Learned estimates of DFT results (not calculations).

## β-Al1.5In0.5O3/β-AlIn0.25Ga0.75O3 on β-Ga2O3(−201)
an ML model of a dielectric-dependent hybrid with spin–orbit coupling results
remark: this method failed a lab check
hole barrier from the first layer into the second: 0.01 eV

## β-AlIn₀.₅Ga₀.₅O₃–β-Al₀.₇₅In₀.₅Ga₀.₇₅O₃ heterointerface grown on β-Al₁.₅Ga₀.₅O₃(−201)
an ML model of a dielectric-dependent hybrid with spin–orbit coupling results
remark: this method failed a lab check
hole barrier from the first layer into the second: -0.07 eV

## sodium antimonate–strontium stannate heterointerface grown on KNb₀.₇₅Sb₀.₂₅O₃(001)
an ML model of a dielectric-dependent hybrid with spin–orbit coupling results
remark: this method failed a lab check
hole barrier from the first layer into the second: 0.06 eV

## Ca₀.₅Pb₀.₅HfO₃–Sr₀.₅Pb₀.₅HfO₃ heterointerface grown on BaZr₀.₇₅Hf₀.₂₅O₃(001)
an ML model of a dielectric-dependent hybrid with spin–orbit coupling results
remark: this method failed a lab check
hole barrier from the first layer into the second: 0.16 eV